{"formula": "TaTiV2GaC2", "sg": "P2", "xc": "ML-r2SCAN", "unscreened plasma frequency [eV]": 2.7}
{"formula": "ordered Ba0.5Ca0.5Au2", "sg": "C2/m", "xc": "ML-r2SCAN", "unscreened plasma frequency [eV]": 3.9}
{"formula": "MgMoIr2", "sg": "I4/mmm", "xc": "ML-r2SCAN", "unscreened plasma frequency [eV]": 5.7}
{"formula": "PdZr3Ni8", "sg": "P-42_1c", "xc": "ML-r2SCAN", "unscreened plasma frequency [eV]": 2.4}